cubic Cs2NaHoBr6 (Fm-3m, no. 225) by ML-r2SCAN and r2SCAN+rVV10 → optical anisotropy Δn 0.000